Task: estimate the ML-r2SCAN+rVV10 result for the (001) surface of MgGe$_{2}$B$_{12}$ (Cmc2$_{1}$).
Answer: ionization energy 4.79 eV

Task: estimate the ML-DFT-r2SCAN result for the (010) surface of CaCdMgSO$_{4}$F$_{4}$ (Amm2).
Answer: ionization energy 7.76 eV

Task: estimate the ML-DFT-r2SCAN result for the (001) surface of SnGa$_{2}$ZnP$_{4}$ (I$\bar{4}$).
Answer: ionization energy 5.28 eV

Task: estimate the ML-r2SCAN+rVV10 result for the (310) surface of manganese phosphorus triselenide (MnPSe$_{3}$) (C2/m).
Answer: ionization energy 5.56 eV

Task: estimate the ML-DFT-r2SCAN result for the (101) surface of Cs$_{2}$TeOF$_{4}$ (Cmcm).
Answer: ionization energy 6.03 eV

Task: estimate the ML-r2SCAN+rVV10 result for the (0001) surface of HfGaLiCl$_{6}$ (P$\bar{3}$1c).
Answer: ionization energy 6.78 eV

Q: What does ML-r2SCAN+U give for the (001) surface of Sc$_{2}$CoO$_{4}$ (I4$_{1}$/amd)?
A: The ionization energy is 4.97 eV.

Task: estimate the ML-DFT-r2SCAN result for the (010) surface of K2Li2InGaAs3 (Cmce).
Answer: ionization energy 1.77 eV

Q: What does ML-DFT-r2SCAN give for the (11-20) surface of Na2IrAgH6 (R3c)?
A: The ionization energy is 4.83 eV.

Task: estimate the ML-r2SCAN+rVV10 result for the (201) surface of Zr$_{5}$K$_{7}$Cl$_{8}$O$_{6}$F$_{7}$ (P2$_{1}$).
Answer: ionization energy 6.28 eV

Q: What does ML-r2SCAN+U give for the (100) surface of Mn$_{3}$K$_{2}$F$_{8}$ (C2/m)?
A: The ionization energy is 3.51 eV.

Task: estimate the ML-r2SCAN+rVV10 result for the (013) surface of Ti$_{3}$Rb$_{2}$Cs$_{7}$BP$_{8}$ (P2$_{1}$).
Answer: ionization energy 2.14 eV

Task: estimate the ML-r2SCAN+rVV10 result for the (001) surface of Ga2CuVSe4 (C2).
Answer: ionization energy 5.12 eV

Q: What does ML-DFT-r2SCAN give for the (10$\bar{1}$2) surface of CaBa$_{3}$GeN$_{4}$ (P$\bar{6}$2c)?
A: The ionization energy is 1.78 eV.

Q: What does ML-r2SCAN+rVV10 give for the (110) surface of InBi$_{3}$Te$_{6}$ (Cmc2$_{1}$)?
A: The ionization energy is 5.14 eV.

Task: estimate the ML-r2SCAN+rVV10 result for the (010) surface of Sc6VGe2Te12 (Pmc21).
Answer: ionization energy 4.93 eV

Q: What does ML-DFT-r2SCAN give for the (10$\bar{1}$) surface of ordered Sn$_{0.1}$Ge$_{0.9}$ (P2$_{1}$)?
A: The ionization energy is 4.77 eV.

Q: What does ML-r2SCAN+rVV10 give for the (10$\bar{1}$0) surface of potassium bromide (KBr) (P6$_{3}$mc)?
A: The ionization energy is 6.02 eV.

Q: What does ML-DFT-r2SCAN give for the (100) surface of Sr3ZnO4 (Cmc21)?
A: The ionization energy is 3.45 eV.

Q: What does ML-r2SCAN+rVV10 give for the (10$\bar{1}$4) surface of InRbBr$_{2}$ (R$\bar{3}$m)?
A: The ionization energy is 4.98 eV.

Task: estimate the ML-r2SCAN+rVV10 result for the (0001) surface of Bi$_{2}$Ba$_{3}$Te$_{6}$ (R$\bar{3}$m).
Answer: ionization energy 5.84 eV

Task: estimate the ML-DFT-r2SCAN result for the (110) surface of BeMgSe$_{2}$ (I$\bar{4}$2d).
Answer: ionization energy 6.36 eV

Task: estimate the ML-r2SCAN+rVV10 result for the (0001) surface of Ta$_{2}$TbK$_{2}$RbO$_{8}$ (P$\bar{3}$m1) (remark: 4f levels left out).
Answer: ionization energy 6.29 eV

Q: What does ML-r2SCAN+rVV10 give for the (110) surface of PdSn6O8 (F-43m)?
A: The ionization energy is 5.01 eV.